Estimates, from a fitted model

# ML-estimated Debye temperature [kelvin]; ML-estimated formation enthalpy [eV per atom]; ML-estimated thermal conductivity [W/(cm K)]; ML-estimated bulk modulus [GPa]; ML-estimated shear modulus [gigapascals]
BiLaS3 = 240, -1.38, 0.0070, 60, 28.9
NdAgIn = 220, -0.49, 0.11, 68, 31.2
Ti6B2W3Se6S4 = 310, -1.06, 0.021, 88, 51
LaPdGe3 = 280, -0.73, 0.24, 95, 40.9
MnGeP2 = 370, -0.26, 0.13, 70, 34.8
Mg3Al2Cu6SbAs7 = 280, -0.33, 0.021, 74, 32.9
V0.73Sn1.27 = 280, -0.11, 0.027, 82, 50
S6Ni16P7 = 360, -0.56, 0.073, 152, 59
Al15Ir2S15 = 400, -1.09, 0.024, 81, 41.5
CrSeCl = 250, -1.04, 0.045, 22.6, 19.0
Ce2Ni21Al6 (Fm-3m) = 410, -0.42, 0.12, 159, 74
tetragonal YAgP2 (P4/nmm, no. 129) = 350, -0.87, 0.21, 93, 49.8
PtZr3As2 = 320, -1.21, 0.048, 146, 66
ScCu2Pb = 250, -0.31, 0.33, 92, 37.4
cubic Nb0.71Hf0.29 (Im-3m, no. 229) = 200, -0.06, 0.20, 144, 28.7
YBr2SiC = 220, -1.15, 0.032, 28.0, 17.3
In0.7Sn0.3 = 130, -0.03, 0.28, 41.6, 9.8
NdTlO3 = 320, -2.30, 0.025, 141, 49.6
Sr3Ta2ZnO9 = 360, -3.14, 0.023, 150, 64
YbIr3 = 220, -0.50, 0.18, 224, 81
PrPdSi3 = 380, -0.73, 0.21, 112, 59
Ti3NTe0.16Se1.84 = 400, -1.41, 0.037, 122, 67
Mg3Sb0.995Bi0.796Ag0.199Te0.01 = 220, -0.41, 0.012, 43.4, 19.4
BaGdTi6Cu10Hg3 = 250, -0.17, 0.09, 102, 38.2
Zr3Bi = 180, -0.45, 0.065, 94, 40.3
Gd0.25Y0.75 = 210, -0.09, 0.09, 39.9, 23.8
Cr(CuTe)3 = 200, -0.21, 0.012, 46.4, 24.0
cubic perovskite SrWO3 = 440, -2.57, 0.60, 199, 90
Cr0.6Ni0.4Rh = 430, -0.10, 0.36, 208, 106
Sr2MnZn1.4Ni0.6As2O2 = 260, -1.55, 0.020, 68, 41.6
LaCu0.36Ag0.04Te2 = 210, -1.39, 0.009, 53, 26.2
Yb2Cu = 150, -0.17, 0.17, 31.2, 13.9